Values estimated by a neural network for known or invented materials (not first-principles results):

[ML-r2SCAN+rVV10] C18H30I24Zn3 [C2]: hole mass = 2.88 mₑ
[ML-r2SCAN+U] BaV2O2(BO3) [Pbam]: hole mass = 6.9 mₑ